Neural-network predictions for materials that may not exist:

ML-r2SCAN+rVV10 gives orthorhombic Ba2ZnSe3 in Pnma, No. 62 an electron density of states mass of 0.57 m_e.
ML-r2SCAN+rVV10 shifted to the HSE06 gap predicts that cubic CsSrCl3 in Pm-3m, No. 221 has a refractive index at 589 nm of 1.63.
ML-r2SCAN predicts that tetragonal BeGa2Te4 in I-4, No. 82 has a r2SCAN gap without the coupling of 1.20 eV.
ML-r2SCAN+rVV10 gives Pt3Sn(111) in contact with BeAl2O4(101) (remark: this method failed a lab check) a contact angle of 107 degrees.
ML-r2SCAN+rVV10 predicts that Fm-3m SrSe(100) on F-43m LiZnN(110) has a shortest distance across of 2.51 Å.
ML-r2SCAN predicts that Hf3Zn3Ge5 in P2 has an absorption of a small sphere in water (400 to 700 nm) of 10.3 μm²/μm³.
ML-r2SCAN gives Y5Si3 in P63/mcm an elastic constant (C33) of 126 GPa.
ML-r2SCAN gives monoclinic LaLu3Fe8P8 in C2/m, No. 12 a resistivity times mean free path along worst axis of 70 ×10⁻¹⁶ Ω m².
ML-r2SCAN predicts that tetragonal NiPd9Sn2 in P4/mmm, No. 123 has a resistivity times mean free path along worst axis of 25.3 ×10⁻¹⁶ Ω m².
ML-r2SCAN predicts that orthorhombic LaPdAl in Cmcm, No. 63 has an elastic constant (C66) of 29.6 GPa.
ML-r2SCAN predicts that trigonal CSi3O8 in P3_221, No. 154 has an electron Frohlich coupling of 2.00.
ML-r2SCAN predicts that trigonal BaHfCrO6 in P-31c, No. 163 has an electron mass (in the ab plane) of 3.8 m_e.
ML-r2SCAN+rVV10 gives rhombohedral Sr2RhIr in R3m, No. 160 a resistivity times mean free path along best axis of 15.0 ×10⁻¹⁶ Ω m².
ML-r2SCAN+U gives rhombohedral CaIrF6 in R-3, No. 148 (at T = 300 K) a lattice thermal diffusivity of 0.95 mm²/s.
ML-r2SCAN predicts that rhombohedral YAu2Ru in R3m, No. 160 has a lowest plasma frequency of 3.11 eV.
ML-r2SCAN gives SrAg4In2 in I4/mmm a lowest plasmon of 9.1 eV.